Properties predicted by machine learning (not first-principles results).

bcc K (100)/tetragonal CuAu (001) was studied in ML-r²SCAN+rVV10 (remark: this method failed a lab check), where its ideal work of separation equals 1.29 J m⁻².
Within ML-r²SCAN, the a-HfO2–BeW interface (remark: a learned potential made the glass; this method failed a lab check) is found to have a gate electrode EWF of 3.76 eV.
Within ML-r²SCAN, Ac3 Br1 O4 in Cmcm, no. 63 is found to have a hole mass of 2.65 mₑ.
A N atom occupying an O lattice site in barium molybdate(VI) in P2_1/c, no. 14 (in the growth environment that most promotes this defect) was studied in ML-r²SCAN with HSE06 band edges (remark: further charges may be stable), where its formation energy (EF = Eg/2) equals 2.38 eV.
Within ML-r²SCAN, a neutral Ho-site vacancy in Ge2 Ho1 Ni1 in Cmcm, no. 63 (Ho-rich limit) is found to have an E_f of 3.83 eV.
Mn3Co2Ge5 in P6/mmm was studied in ML-r²SCAN, where its estimated bandgap equals 0.00 eV.
Within ML-r²SCAN+rVV10, Mg4 Se7 Te1 in C2, no. 5 (for T = 300 K) is found to have a phonon thermal conductivity of the isotopically pure crystal of 2.35 W/(m K).
Within ML-r²SCAN, the (11-20) surface of Hf2Ni3PdAl2 in P3m1 is found to have a work function φ of 4.38 eV.
amorphous Zn39Si33Sn28 oxide was studied in ML-r²SCAN+rVV10 (remark: a learned potential made the glass), where its elastic modulus (E) equals 92 GPa.
TiPt8 deposited on Si (111) was studied in ML-r²SCAN, where its specific interfacial energy equals -1.77 J m⁻².
Within ML-HSE, a (301) slab of C12H13NO3S in P2_1, no. 4 (from the bulk band edges) is found to have an ionisation energy of 6.23 eV.
Within ML-HSE, amorphous Si-Ta-O-N (cation ratio Si:Ta = 82:18, N/(N+O) = 0.19) (remark: a learned potential made the glass) is found to have an estimated band gap including tail states of 3.62 eV.
a-Ca0.7Y0.3O1.15 on a GaN substrate was studied in ML-r²SCAN with hybrid band edges (remark: a learned potential made the glass; this method failed a lab check), where its conduction band offset (Ca0.7Y0.3O1.15 relative to GaN) equals 1.16 eV.
Within ML-r²SCAN+rVV10 with HSE06 band edges, rhombohedral Sb (0001) on top of tetragonal BaSe3 (100) (remark: this method failed a lab check) is found to have an n-SBH of 0.41 eV.
Within ML-HSE, a (01-12) slab of O3 Tl1 Y1 in R-3c, no. 167 (from the bulk band edges) is found to have an ionisation energy of 6.23 eV.
Within ML-r²SCAN+U, As4 Ni3 O24 P2 Rb3 in C2, no. 5 is found to have an enthalpy of formation of -1.68 eV/atom.